Estimated by a model fitted to DFT

Calculations on a germanium atom occupying an aluminum site next to a Mo_Al substitution in w-AlN with ML-estimated HSE06 (remark: shallow levels aren't counted) yield a CBM-referenced depth of ε(+4/+3) of 5.26 eV.